Surrogate-model predictions

3C-carborundum [F-43m], boron substitutional on carbon complexed with copper at an interstitial site by ML-HSE → E_b (energy released on pairing) for neutral pair from neutral constituents 2.79 eV
gallium monoarsenide (GaAs), nickel at an interstitial site complexed with nickel at an interstitial site by ML-HSE (remark: shallow levels aren't counted) → E_c − ε(+/0) 1.14 eV